monoclinic LaY$_{2}$Cu$_{4}$Ag$_{2}$ [C2/m] / ML-r2SCAN / minimum unscreened plasma frequency 3.05 eV
orthorhombic SrTi$_{3}$Ga$_{6}$PdPt$_{18}$ [P2$_{1}$2$_{1}$2$_{1}$] / ML-r2SCAN / C$_{11}$ 289 GPa